At the ML-r2SCAN meta-GGA level, Mn2Ir (space group No. 15) shows a resistivity times mean free path along worst axis of 29 ×10⁻¹⁶ Ω m².
According to ML-r2SCAN+rVV10, La4SiAs2Te (space group P2/m) has a resistivity times mean free path along worst axis of 150 ×10⁻¹⁶ Ω m².
At the ML-r2SCAN meta-GGA level, V2Fe3Co42N (space group P4/nmm) shows a resistivity times mean free path along worst axis of 19 ×10⁻¹⁶ Ω m².
At the ML-r2SCAN meta-GGA level, YZn4Pt4Au9 (space group No. 99) shows a resistivity times mean free path along worst axis of 19 ×10⁻¹⁶ Ω m².